# Machine-learning estimates for known or invented materials (not calculations)

We ran ML-r2SCAN+U+rVV10 on Ni₂IF₃ (P3̄m1) and found that its electron effective mass is 6.5 m_e.
We ran ML-HSE06 on the (001) surface of NiGeRuO₅ (P1̄) (from the bulk band edges) and found that its ionization potential is 6.80 eV.
When glassy Si₀.₅₅Sc₀.₄₅O₁.₇₇₅ is calculated with an ML model of a learned potential, the density is 2.86 g/cm³.
When BeCu₄Zr (P6̄m2) is calculated with ML-r2SCAN, the shear modulus is 67 GPa.
We ran ML-r2SCAN+rVV10 on Y₃Cs₃SbS₈ (R3̄m) and found that its predicted band gap is 0.00 eV.
We ran ML-r2SCAN on Si(110) with a ScCu overlayer and found that its interface energy is -0.55 J/m².
We ran ML-r2SCAN on BaAg2Ge2 (P4/nmm) and found that its formation energy is -0.31 eV/atom.
We ran ML-HSE06 on the (001) surface of Ta₃YO₉ (P2₁/m) (from the bulk band edges) and found that its ionization potential is 7.72 eV.
We ran ML-r2SCAN on the (111) surface of SrYGa6 (Pm-3m) and found that its work function is 3.58 eV.
We ran ML-r2SCAN on the (010) surface of Li₂CsP (Pmmn) and found that its surface energy is 0.30 J/m2.
We ran ML-PBEsol on the (112̄0) surface of FeTa₆As₂ (P6̄2m) and found that its work function is 4.00 eV.
We ran ML-r2SCAN on Sr2CaTeO6 (I4/m) and found that its mean lattice thermal conductivity with one isotope of each element at 300 K by the Boltzmann equation in r2SCAN is 1.88 W/(m K).
When F_S in Zn₅SeS₄ (I4̄m2) (growth conditions most conducive to defect formation) is calculated with ML-r2SCAN+rVV10 with HSE06 band edges (remark: further charges may be stable), the formation energy with Fermi level in mid gap is 1.08 eV.
We ran ML-r2SCAN+rVV10 on glassy Ba₀.₇₁Zr₀.₁₈Zn₀.₁₁O₁.₁₈ (remark: a learned potential made the glass) and found that its density is 5.45 g/cm³.
We ran ML-r2SCAN+rVV10 on glassy Zn₀.₅₂In₀.₃₁W₀.₁Ga₀.₀₇O₁.₃₉ (remark: a learned potential made the glass) and found that its density is 6.32 g/cm³.
When Zr₂Y₂O₂N₂I₃F (P2₁/m) is calculated with ML-r2SCAN+rVV10 and HSE06, the electronic permittivity is 5.02.